Sc9Ti3CuO4 (space group P3) by ML-r²SCAN → mean ε2 over 800–2500 nm (interband only, no Drude term) 31.0
AlCaSc (space group No. 69) by ML-r²SCAN → mean ε2 over 800–2500 nm (interband only, no Drude term) 37.0
Ga₄Pt₃ScBa₂ (space group No. 115) by ML-r²SCAN → mean ε2 over 800–2500 nm (interband only, no Drude term) 35.2
Ta₄GeC₂As (space group No. 187) by ML-r²SCAN → mean ε2 over 800–2500 nm (interband only, no Drude term) 34.1
La₆Mg₂Ge₈Pd₁₁ (space group No. 82) by ML-r²SCAN → mean ε2 over 800–2500 nm (interband only, no Drude term) 32.4
Y2TaAg (space group Pmmm) by ML-r²SCAN → mean ε2 over 800–2500 nm (interband only, no Drude term) 37.4
Al₃AuZr₂ (space group No. 166) by ML-r²SCAN → mean ε2 over 800–2500 nm (interband only, no Drude term) 33.8
In₁₆Sc₂₄Sb₁₅Te₂₀Se₅ (space group No. 175) by ML-r²SCAN → mean ε2 over 800–2500 nm (interband only, no Drude term) 12.1
Bi₈Hg₃Sr₄ (space group No. 121) by ML-r2SCAN+rVV10 → mean ε2 over 800–2500 nm (interband only, no Drude term) 30.1
IrTaZr₇Hf (space group No. 160) by ML-r²SCAN → mean ε2 over 800–2500 nm (interband only, no Drude term) 53.3
Ti2Ru5Cu4 (space group Pbam) by ML-r²SCAN → mean ε2 over 800–2500 nm (interband only, no Drude term) 58.4
InMgAg₂S₄ (space group No. 82) by ML-r²SCAN → mean ε2 over 800–2500 nm (interband only, no Drude term) 3.2
In₁₂Pd₆Gd (space group No. 166) by ML-r²SCAN → mean ε2 over 800–2500 nm (interband only, no Drude term) 54.3
GaZnNi (space group No. 139) by ML-r2SCAN+rVV10 → mean ε2 over 800–2500 nm (interband only, no Drude term) 20.8
RuTiLa₂Si₂ (space group No. 115) by ML-r²SCAN → mean ε2 over 800–2500 nm (interband only, no Drude term) 27.9
ZnCu₂Sc₂ (space group No. 15) by ML-r²SCAN → mean ε2 over 800–2500 nm (interband only, no Drude term) 47.4
NbCrNi3W (space group P-421m) by ML-r²SCAN → mean ε2 over 800–2500 nm (interband only, no Drude term) 53.9
Au₂Al₂Sr₂BaBr₃ (space group No. 99) by ML-r²SCAN → mean ε2 over 800–2500 nm (interband only, no Drude term) 9.6
AuLa₄GeO (space group No. 1) by ML-r²SCAN → mean ε2 over 800–2500 nm (interband only, no Drude term) 31.1
BaSe2Ag3 (space group Cmcm) by ML-r²SCAN → mean ε2 over 800–2500 nm (interband only, no Drude term) 3.0
Ga₁₂Pd₆Sr (space group No. 156) by ML-r²SCAN → mean ε2 over 800–2500 nm (interband only, no Drude term) 52.3
InRhLa₂ (space group No. 63) by ML-r²SCAN → mean ε2 over 800–2500 nm (interband only, no Drude term) 33.2
AgZn₁₅MnZr (space group No. 156) by ML-r²SCAN → mean ε2 over 800–2500 nm (interband only, no Drude term) 56.2
Mg₇Ir (space group No. 225) by ML-r²SCAN → mean ε2 over 800–2500 nm (interband only, no Drude term) 44.0
Sr2MgAl2V2Au3 (space group P4/mmm) by ML-r²SCAN → mean ε2 over 800–2500 nm (interband only, no Drude term) 25.2
ZrAu2Mg (space group Pnna) by ML-r²SCAN → mean ε2 over 800–2500 nm (interband only, no Drude term) 32.5
NiRh6Sb4 (space group P-6m2) by ML-r²SCAN → mean ε2 over 800–2500 nm (interband only, no Drude term) 33.5
PtH₉Pd₂ (space group No. 123) by ML-r²SCAN → mean ε2 over 800–2500 nm (interband only, no Drude term) 10.6
PdIr₂Ge₄ (space group No. 12) by ML-r²SCAN → mean ε2 over 800–2500 nm (interband only, no Drude term) 22.9
LaPtZn3 (space group P21/m) by ML-r²SCAN → mean ε2 over 800–2500 nm (interband only, no Drude term) 47.5
Zn₂Ni₂Ba (space group No. 139) by ML-r²SCAN → mean ε2 over 800–2500 nm (interband only, no Drude term) 33.3
NiRh₈La₃ (space group No. 166) by ML-r²SCAN → mean ε2 over 800–2500 nm (interband only, no Drude term) 54.1